Rough figures, taken from calculations and perturbed at random

approximate HSE06 gives a pair made of a vacant gallium site and lithium replacing zinc (Va_{Ga}–Li_{Zn}) in IGZO (InGaZnO4) in P2/m (chemically ordered alloy) (remark: Li_Zn–v_Ga(0) can rearrange into a lower defect; the host may rearrange around Li_Zn–v_Ga(-1); Li_Zn–v_Ga can rearrange into a lower defect) a transition level above valence band (0/-1) of 1.83 eV.
approximate HSE06 predicts that a silicon–nitrogen divacancy (Va_{Si}–Va_{N}) in sinoite (disilicon dinitride oxide) (remark: v_N–v_Si can rearrange into a lower defect) has a transition level above valence band (+2/+1) of -0.14 eV.
approximate HSE06 gives a pair made of magnesium replacing silicon and chlorine replacing carbon (Mg_{Si}–Cl_{C}) in 4H-silicon carbide (remark: at or just beyond a band edge in HSE06) a transition level above valence band (+2/+1) of 0.08 eV.
approximate HSE06 predicts that a pair made of magnesium replacing hafnium and lanthanum replacing zirconium (Mg_{Hf}–La_{Zr}) in ordered Hf0.5Zr0.5O2 in Pc (chemically ordered alloy) (remark: the host may rearrange around La_Zr–Mg_Hf(+2); the host may rearrange around La_Zr–Mg_Hf(+1)) has a transition level above valence band (+2/+1) of 0.79 eV.
approximate HSE06 predicts that a pair made of zirconium replacing yttrium and germanium replacing yttrium (Zr_{Y}–Ge_{Y}) in C-type yttria has a transition level above valence band (+2/0) of 3.29 eV.
approximate HSE06 predicts that La on Hf's site next to N on O's site in monoclinic HfO2 in P21/c (remark: La_Hf–N_O(+5) may not be converged; La_Hf–N_O(+4) may not be converged; the host may rearrange around La_Hf–N_O(+4)) has a transition level above valence band (+5/+4) of 0.5 eV.
approximate HSE06 predicts that a pair made of a beryllium interstitial and phosphorus replacing nitrogen (Be_{i}–P_{N}) in wurtzite gallium(III) nitride (remark: the host may rearrange around P_N–Be_i(0)) has a transition level above valence band (+2/0) of 3.14 eV.